Values estimated by a neural network for real and hypothetical materials:

We ran ML-hybrid DFT (HSE06) on the (0001) face of rhombohedral SrTiBi2O6 (R-3, No. 148) (from the bulk band edges) and found that its E_vac − E_VBM is 4.62 eV.
When a nitrogen dopant on an oxygen site (N_O) in α-magnesium orthogermanate is calculated with ML-hybrid DFT (HSE06) (remark: further charges may be stable), the transition level ε(0/-1) measured from the VBM is 2.65 eV.
When VAl13 (C2/m) is calculated with ML-DFT (PBEsol), the modulus of rigidity (G) is 45.0 GPa.
We ran ML-r2SCAN+rVV10 with HSE06 band edges on Ti2InN(0001) on polar orthorhombic ZrO2(110) (remark: this method failed a lab check) and found that its Schottky barrier to the conduction band is 0.87 eV.
We ran ML-HSE06, on the structure from r2SCANh on monoclinic TiFeCdLaO6 (Pc, No. 7) and found that its ion-clamped dielectric constant from the HSE06 hybrid functional is 5.38.
We ran an ML model of a dielectric-dependent hybrid + spin-orbit coupling on the interface of SrHf0.75Ti0.25O3 with PbTi0.5Ge0.5O3, strained to SrHf0.5Sn0.5O3 (001) (remark: this method failed a lab check) and found that its barrier height for electrons going from SrHf0.75Ti0.25O3 to PbTi0.5Ge0.5O3 is -0.67 eV.
We ran ML-r2SCAN+U on hexagonal Fe2BSb3O12 (P6_3/m, No. 176) and found that its bulk modulus is 119 GPa.
We ran ML-DFT (r2SCAN) on triclinic In2Au2Se3S (P-1, No. 2) and found that its bulk modulus is 19.2 GPa.
We ran ML-r2SCAN+rVV10 on the (011) face of orthorhombic HfAgKTe3 (Cmcm, No. 63) and found that its WF is 4.60 eV.
We ran ML-DFT (r2SCAN) on cubic Ir3Co2In2Mn10 (Pm-3m, No. 221) and found that its modulus of rigidity (G) is 73 GPa.
When monoclinic LiRbHPO3 (C2, No. 5) is calculated with ML-DFT (r2SCAN), the static dielectric constant ε_0 is 5.77.
When monoclinic CuZnSe2O8 (P2_1/c, No. 14) is calculated with ML-DFT (r2SCAN) (remark: without LO-TO splitting), the highest phonon wavenumber at q = 0 (without LO–TO splitting) is 930 1/cm.
We ran ML-HSE06 + spin-orbit coupling on the interface of InAs with InAlP (In fraction 0.75), strained to InP (001) (remark: this method failed a lab check) and found that its barrier height for electrons going from InAs to In0.75Al0.25P is 0.81 eV.
When monoclinic Y6Sr10O19 (P2_1/m, No. 11) is calculated with ML-hybrid DFT (HSE06), the optical dielectric constant is 3.38.
We ran ML-DFT (r2SCAN) on tetragonal pentatitanium trisilicide (I4/mcm, No. 140) and found that its ΔE_f is -0.73 eV atom⁻¹.
We ran ML-r2SCAN with HSE06's shift on amorphous Ge15Sb8Te77 (remark: a learned potential made the glass; this method failed a lab check) and found that its predicted Tauc-plot optical bandgap is 0.56 eV.
When trigonal YMnO5B (P3, No. 143) is calculated with ML-r2SCAN+U, the ΔE_f is -2.83 eV atom⁻¹.
When the (10-1) face of monoclinic AuBS2 (P2_1, No. 4) (from the bulk band edges) is calculated with ML-DFT (r2SCAN), the E_vac − E_VBM is 5.92 eV.
We ran ML-DFT (r2SCAN) on Ni2B on GaN(000-1) and found that its specific interface energy γ_i is 2.09 J/m².
We ran ML-DFT (r2SCAN) on Co73C27 amorphous alloy (remark: a learned potential made the glass) and found that its formation energy is 0.28 eV atom⁻¹.
We ran ML-r2SCAN+U on trigonal FeGaCr4MnLi4O12 (P3m1, No. 156) and found that its CBM effective mass is 4.6 m0.
When Pm-3m CsPbBr3(100) on I-42d CuGaS2(101) is calculated with ML-r2SCAN+rVV10 with HSE06 band edges, the barrier height for holes going from CsPbBr3 to CuGaS2 is 0.21 eV.
When InAs0.875Sb0.125/AlAs0.625P0.375 on GaAs(110) is calculated with ML-HSE06 + spin-orbit coupling (remark: this method failed a lab check), the barrier height for holes going from InAs0.875Sb0.125 to AlAs0.625P0.375 is 1.29 eV.
When the (01-12) face of trigonal La2Ca2O5 (P-3, No. 147) is calculated with ML-DFT (r2SCAN), the E_vac − E_VBM is 4.23 eV.
When the (10-1) face of monoclinic Sr2V3O9H (P2_1/m, No. 11) (from the bulk band edges) is calculated with ML-hybrid DFT (HSE06), the E_vac − E_VBM is 6.16 eV.
When the (010) face of orthorhombic Sn15LaO32 (Fmmm, No. 69) is calculated with ML-DFT (PBEsol), the γ_surf is 1.17 J/m².
When monoclinic Sn5Ba4Ge2 (P2/m, No. 10) is calculated with ML-DFT (r2SCAN), the bare plasma frequency ω_pl is 2.74 eV.
When the interface of LaSc0.5In0.5O3 with NaNbO3, strained to Sr0.5Pb0.5Sn0.75Ti0.25O3 (001) is calculated with an ML model of a dielectric-dependent hybrid + spin-orbit coupling (remark: this method failed a lab check), the barrier height for electrons going from LaSc0.5In0.5O3 to NaNbO3 is -3.26 eV.
When orthorhombic Rh3Ca8N2 (Pbam, No. 55) is calculated with ML-DFT (r2SCAN), the bare plasma frequency ω_pl is 2.15 eV.
When amorphous Ti73Fe27 oxide is calculated with ML-r2SCAN+rVV10 (remark: a learned potential made the glass), the modulus of elasticity in tension is 117 GPa.
We ran ML-r2SCAN+rVV10 on orthorhombic Sn2Tl4Li2TeBr14 (Cmc2_1, No. 36) and found that its CBM effective mass is 1.39 m0.
When the (10-10) face of rhombohedral indium fluoride (R-3c, No. 167) (from the bulk band edges) is calculated with ML-DFT (r2SCAN), the E_vac − E_VBM is 11.17 eV.